At the ML-r²SCAN+D3 level, non-crystalline Si0.05As0.28Se0.27S0.4 (remark: a learned potential made the glass) shows a formation energy per atom of -0.1 eV atom⁻¹.

According to ML-RPBE, Sn4Te5Tl(112) (space group I4/mmm) has an E_ads of CO (RPBE) of 0.0 eV.